Q: What does ML-r2SCAN with HSE06's shift give for amorphous Ta32Hf29Ba27Ti12 oxide (remark: a learned potential made the glass; this method failed a lab check)?
A: The predicted Tauc-plot optical bandgap is 4.73 eV.